Estimates, from a fitted model

Columns: ML-estimated shear modulus [GPa]; ML-estimated volume per atom [Å³]
SrLiF3: 47.1 11.68
Na4TiGe2: 12.7 26.2
Ta4CaGa3: 68 18.25
AlSiAg6O4: 30.9 14.33
CdCo0.15Pt1.85Sb: 36.2 18.68
I2O7: 23.7 14.39
SrCuHF3: 22.9 13.01
Ca3Fe2Ag12S3O21: 24.2 13.80